These calculated values have been blurred a little, so none is exact.

The short answer is that the approximate r2SCAN+rVV10 work of separation for a film of perovskite Ti$_3$AlC(100) on cubic LaMg(100) is about 2.7 J/m².
Based on approximate r²SCAN, the migration barrier (within the (0 0 1) plane) for diffusion of gallium-site lanthanum via gallium vacancies in GaN (P6$_3$mc, wurtzite, 3- charge state) is estimated at 2.7 eV.
System: a Ti$_3$C$_2$Cl$_2$ contact to 1L SnS$_2$; functional: approximate r2SCAN+rVV10; unrelaxed work of separation: about 0.2 J/m².
For monolayer MgAl$_2$Se$_4$ stacked on monolayer WS$_2$, the approximate r2SCAN+rVV10 with HSE06 band edges electron barrier from the lower sheet into the upper is 0.5 eV.
For reference, the approximate r²SCAN binding energy (positive if they attract) (N_O(-1) + v_O(+2) → N_O–v_O(+1)) for the (N$_{\mathrm{O}}$ + V$_{\mathrm{O}}$) complex in B4 ZnO is 0.7 eV.
Modelling the GaP/Si(001) heterojunction with B replacing an interfacial Si atom (1.69×10¹⁴ atoms/cm²) with approximate HSE06, one finds that the energy relative to the main interface site (in place of Si, in the second atomic layer of Si) is 0.04 eV.
Question: For titanium hopping between interstitial positions in Si$_2$N$_2$O (Cmc2$_1$, orthorhombic, 2+ charge state, unpaired electrons: 2), what is the migration barrier (along [0 0 1]) in approximate r²SCAN? Answer: about 0.16 eV.
Estimated solute-vacancy binding energy (positive if they attract) for Al migration by the vacancy mechanism in Cu (Fm-3m, fcc, on Cu's site, paired with a vacancy of Cu) (approximate r²SCAN): about 0.1 eV.
Approximate HSE06 predicts the binding energy (positive if they attract) (between neutral defects) for the (Sb$_{\mathrm{Si}}$ + Sn$_{\mathrm{Ge}}$) complex in zinc-blende Si$_{0.5}$Ge$_{0.5}$ (ordered mixed crystal) (remark: Sn_Ge(0) can rearrange into a lower defect) to be 0.50 eV.
Evaluating the partition energy (inside In0.5Al0.5P less inside In0.5Ga0.5P) for an interfacial B impurity occupying the Al, Ga or In site in the In$_{0.5}$Al$_{0.5}$P-on-In$_{0.5}$Ga$_{0.5}$P(001) heterostructure (1.55×10¹⁴ atoms/cm²) with approximate r²SCAN gives about 0.09 eV.
In the approximate r2SCAN+rVV10 with HSE06 band edges description of P-3m1 CaMg2N2(0001) on Pnma MoO3(100), the conduction offset (film less substrate) is 2.64 eV.
At the approximate r²SCAN level, the migration barrier (in all three dimensions) for Mn migration by the interstitial mechanism in SrTiO3 (I4/mcm, tetragonal, charge +2, unpaired electrons: 3) (remark: If the spin changes on the way, to 5 unpaired electrons, the barrier in r2SCAN in the smaller cell could be as low as 1.53 eV) is 2.1 eV.
The metastable transition level above valence band (+3/+2) that approximate r²SCAN assigns to F on O's site next to a vacancy of O in rutile SnO2 (P42/mnm) is 1.4 eV.
The entry for the (Zn$_{\mathrm{Si}}$ + F$_{\mathrm{i}}$) complex in diamond cubic Si records the approximate HSE06 transition level below conduction band (0/-1) as about 0.58 eV.
Here the metastable transition level above valence band (+2/+1) for the (C$_{\mathrm{P}}$ + C$_{\mathrm{P}}$) complex in zinc-blende InP (F$\bar{4}$3m) is given by approximate HSE06 as about 1.32 eV.
The entry for ruthenium hopping between interstitial positions in BeO (P6$_3$mc, wurtzite, 2+ charge state) records the approximate HSE06 migration barrier (in all three dimensions) as about 3.5 eV.
With approximate r²SCAN, the segregation energy per defect for a Σ5(210) molybdenum grain boundary with sulfur segregated to interstitial position 2 and the host atom at the spacious site removed is about -3.01 eV.
